Estimated by a model fitted to DFT

zinc-blende GaAs, substitutional As on the Ga sublattice beside Al in place of one Ga atom by estimated HSE06 (remark: shallow levels aren't counted) → E_C − ε(+2/+1) 0.89 eV
zircon-type HfSiO4, substitutional Y on the Hf site immediately neighbouring La occupying one Hf site by ML-predicted HSE06 (remark: shallow levels aren't counted) → depth of the 0/-1 level below the CBM 6.61 eV
wurtzite BeO, extra Cu atom between lattice sites as a nearest neighbour of the N interstitial by ML-predicted HSE06 (remark: shallow levels aren't counted) → E_C − ε(-2/-4) 0.48 eV
rhombohedral LaAlO3, single Ag atom replacing Al paired with an empty Al lattice site at nearest-neighbour distance by estimated HSE06 (remark: shallow levels aren't counted) → transition level below conduction band (+2/+1) 5.06 eV